Surrogate-model predictions

compound & method & ideal work of separation [J/m2] \\
\hline
P4/mbm V3B2(100) on P6/mmm AlB2(10-12) & ML-predicted r2SCAN+rVV10 & 4.59 \\
Cmcm Y3Ge4(001) on Fm-3m ZrB12(100) & ML-predicted r2SCAN+rVV10 & 2.63 \\